Formula & Functional & Remark & Estimated Tauc gap [eV] \\
\hline
a-Si-B-Ti-Ge-O (cation ratio Si:B:Ti:Ge = 45:31:15:9) & ML-r2SCAN with HSE06's shift & a learned potential made the glass; this method failed a lab check & 5.0 \\
amorphous La-doped ZrO$_{2}$ (7 cation % La) & ML-r2SCAN with HSE06's shift & a learned potential made the glass; this method failed a lab check & 5.1 \\
a-(Si$_{0.78}$Ti$_{0.22}$)O$_{2}$ & ML-r2SCAN with HSE06's shift & a learned potential made the glass; this method failed a lab check & 5.0 \\
amorphous germanium-arsenic-antimony-tellurium (20 at.% Ge, 43 at.% As, 13 at.% Sb and 24 at.% Te) & ML-r2SCAN with HSE06's shift & a learned potential made the glass; this method failed a lab check & 0.5 \\
amorphous Si/Al-doped Bi$_{2}$O$_{3}$ (11 cation % Si and 4 cation % Al) & ML-r2SCAN with HSE06's shift & a learned potential made the glass; this method failed a lab check & 3.2 \\
amorphous Hf87Sr13 oxide & ML-r2SCAN with HSE06's shift & a learned potential made the glass; this method failed a lab check & 5.5 \\
amorphous Ta56Si37Hf7 oxide & ML-r2SCAN with HSE06's shift & a learned potential made the glass; this method failed a lab check & 5.0 \\
amorphous silver-tellurium-selenium (19 at.% Ag, 67 at.% Te and 14 at.% Se) & ML-r2SCAN with HSE06's shift & a learned potential made the glass; this method failed a lab check & 0.3 \\
a-Zn-In-W-O (cation ratio Zn:In:W = 52:30:18) & ML-r2SCAN with HSE06's shift & a learned potential made the glass; this method failed a lab check & 3.2 \\
a-Hf$_{32.4}$Al$_{7.1}$Sr$_{2.1}$O$_{20.5}$N$_{38}$ & ML-r2SCAN with HSE06's shift & a learned potential made the glass; this method failed a lab check & 3.1 \\
a-Si-B-Ge-O (cation ratio Si:B:Ge = 61:30:9) & ML-r2SCAN with HSE06's shift & a learned potential made the glass; this method failed a lab check & 6.8 \\
a-Hf-Lu-La-O (cation ratio Hf:Lu:La = 55:23:22) & ML-r2SCAN with HSE06's shift & a learned potential made the glass; this method failed a lab check & 5.5 \\
amorphous germanium-tellurium-selenium-sulfur (34 at.% Ge, 20 at.% Te, 16 at.% Se and 30 at.% S) & ML-r2SCAN with HSE06's shift & a learned potential made the glass; this method failed a lab check & 1.1 \\
a-Ti$_{2}$Te$_{3}$ & ML-r2SCAN with HSE06's shift & a learned potential made the glass; this method failed a lab check & 1.4 \\
amorphous titanium-silicon-tellurium-selenium (26 at.% Ti, 12 at.% Si, 33 at.% Te and 29 at.% Se) & ML-r2SCAN with HSE06's shift & a learned potential made the glass; this method failed a lab check & 1.3 \\
amorphous Ge75Al25 oxynitride with 50% N & ML-r2SCAN with HSE06's shift & a learned potential made the glass; this method failed a lab check & 3.5 \\
amorphous tungsten-calcium-selenium (59 at.% W, 24 at.% Ca and 17 at.% Se) & ML-r2SCAN with HSE06's shift & a learned potential made the glass; this method failed a lab check & 2.4 \\
amorphous La55Pb18Hf15Nb12 oxide & ML-r2SCAN with HSE06's shift & a learned potential made the glass; this method failed a lab check & 3.6 \\
amorphous tin-antimony-tellurium (11 at.% Sn, 15 at.% Sb and 74 at.% Te) & ML-r2SCAN with HSE06's shift & a learned potential made the glass; this method failed a lab check & 0.3 \\
amorphous germanium-silicon-tellurium-selenium (13 at.% Ge, 23 at.% Si, 28 at.% Te and 36 at.% Se) & ML-r2SCAN with HSE06's shift & a learned potential made the glass; this method failed a lab check & 1.3 \\
a-Hf-Al-Ta-O (cation ratio Hf:Al:Ta = 62:28:10) & ML-r2SCAN with HSE06's shift & a learned potential made the glass; this method failed a lab check & 5.2 \\
amorphous Ge18Sb13Se44Te25 & ML-r2SCAN with HSE06's shift & a learned potential made the glass; this method failed a lab check & 1.1 \\
amorphous silicon-arsenic-selenium (43 at.% Si, 41 at.% As and 16 at.% Se) & ML-r2SCAN with HSE06's shift & a learned potential made the glass; this method failed a lab check & 1.4 \\
a-Nb-W-Pb-O (cation ratio Nb:W:Pb = 66:22:12) & ML-r2SCAN with HSE06's shift & a learned potential made the glass; this method failed a lab check & 4.0 \\
amorphous tungsten-arsenic-tellurium-selenium (37 at.% W, 18 at.% As, 3 at.% Te and 42 at.% Se) & ML-r2SCAN with HSE06's shift & a learned potential made the glass; this method failed a lab check & 1.9 \\
amorphous Cu62P38 oxide & ML-r2SCAN with HSE06's shift & a learned potential made the glass; this method failed a lab check & 4.0 \\
amorphous Al27Sb15Se58 & ML-r2SCAN with HSE06's shift & a learned potential made the glass; this method failed a lab check & 1.9 \\
a-Ti-B-Ta-O (cation ratio Ti:B:Ta = 74:13:13) & ML-r2SCAN with HSE06's shift & a learned potential made the glass; this method failed a lab check & 4.1 \\
a-Al-Sr-Si-O (cation ratio Al:Sr:Si = 69:19:12) & ML-r2SCAN with HSE06's shift & a learned potential made the glass; this method failed a lab check & 5.6 \\
amorphous gallium-antimony-selenium (24 at.% Ga, 12 at.% Sb and 64 at.% Se) & ML-r2SCAN with HSE06's shift & a learned potential made the glass; this method failed a lab check & 1.5 \\
amorphous W20Se37S22Te21 & ML-r2SCAN with HSE06's shift & a learned potential made the glass; this method failed a lab check & 1.3 \\
amorphous germanium-antimony-tellurium (18 at.% Ge, 21 at.% Sb and 61 at.% Te) & ML-r2SCAN with HSE06's shift & a learned potential made the glass; this method failed a lab check & 0.5 \\